About these data: all values are estimated by a machine-learned model of the named method and are neither calculated nor measured. Some random noise has been added.

For the interface segregation energy for an interface between AuZn and Si(110) containing the aluminum-on-Si substitution (remark: an idealized interface), the ML-r2SCAN value is -1.1 eV.
What does ML-r2SCAN give for the interfacial work of separation of an interface holding a sheet density of 1.1e15 chlorine atoms per cm² between In(101) and ZrC(001) (remark: not checked against measurements)? about 0.0 J/m².
Note on one chromium atom in an interstitial position bound to a vacancy with one P on neighbouring lattice sites in diamond-cubic Ge (Fd$\bar{3}$m, cubic) (remark: all defects neutral): interstitial trapping energy with ML-HSE06 is about 3.4 eV.
Within ML-r2SCAN, the relaxed work of separation (impurity left on the energetically preferred surface) for a layer of Co(0001) on a substrate of tetragonal zirconia-structured ZrO2(001) with 2/3 ML of fluorine sandwiched between them (remark: not checked against measurements) comes to 0.0 J/m².
The ML-HSE06 prediction for the total association energy (energy released when the vacancy and all dopants come together, all species neutral) of a single Zn2C2V defect in diamond-cubic germanium is about 2.1 eV.
What does ML-r2SCAN+rVV10 give for the interfacial work of separation of the Au(111)-on-B-terminated ReB2(0001) interface carrying an amount of carbon equivalent to 1/4 ML (remark: this method has passed no lab check, and failed one on pairs that react)? about 0.8 J/m².
The relaxed film-substrate work of separation obtained with ML-r2SCAN+rVV10 for B-terminated W2B(001) coated with Zn(0001), with 3.2 oxygen atoms per square nanometre at the boundary (remark: this method has passed no lab check, and failed one on pairs that react) is 1.3 J/m².
Q: What is the ML-r2SCAN+rVV10 interfacial work of separation for Sb(0001) deposited over 4.8 titanium atoms per square nanometre on NaCl(001) (remark: this method failed a lab check: a work of adhesion's change between two substrates)? A: about 0.25 J/m².
When Sb at the Zn position next to Y at the Zn position (SbZn–YZn) in wurtzite zinc(II) oxide (#186) is treated with ML-HSE06, the binding energy Eb for neutral pair from neutral constituents (isolated defects minus complex) is 0.4 eV.
Next is interstitial aluminum at an interface site in the Pt2Ge/Si(111) stack (remark: an idealized interface), where ML-r2SCAN puts the segregation energy per dopant atom at about -2.8 eV.
ML-HSE06 binding energy E_b (neutral defects, positive if bound) for N at an interstitial site neighboring a F atom occupying a S lattice site (Nᵢ–F_{S}) in 2H-WS₂ (P6₃/mmc): 0.96 eV.
The ML-HSE06 prediction for the binding energy E_b (neutral defects, energy cost of separating the pair) of Au_i-Y_Si in Si-I is 2.3 eV.
The dopant segregation energy that ML-r2SCAN assigns to interstitial hafnium at the interface between Cd and Si(111) (remark: an idealized interface) is about -1.90 eV.
ML-HSE06 association energy (neutral defects, energy cost of separating the pair) for the complex formed by a Mo-on-Ti substitution and an interstitial Au atom in anatase titanium dioxide (I41/amd): about -0.08 eV.
Q: What is the ML-HSE06 capture energy (drop in energy on adding one neutral interstitial to the neutral cluster) for the vacancy-centred CV cluster in diamond cubic Si (Fd-3m) with a single ruthenium interstitial attached? A: 4.90 eV.
The work of separation (relaxed, with the impurity staying on whichever surface gives the lower energy) that ML-r2SCAN assigns to the Cu(001)/ZnO(10-10) interface after the addition of 7.0e14 atoms/cm² of sulfur (remark: not checked against measurements) is 0.3 J/m².
In the ML-r2SCAN+rVV10 description of NiAl(110) on ZrC(001) with 6.0 atoms of phosphorus per square nanometre where the two meet (remark: this method has passed no lab check, and failed one on pairs that react), the work of adhesion (energy per area to part the interface into relaxed surfaces, leaving the impurity where the energy is lower) is about 1.6 J/m².
Question: For C at an interstitial site neighboring Bi replacing Si (C<sub>i</sub>–Bi<sub>Si</sub>) in zinc-blende SiGe (ordered alloy structure), what is the pairing energy for neutral defects (positive if bound) in ML-HSE06? Answer: about 1.03 eV.
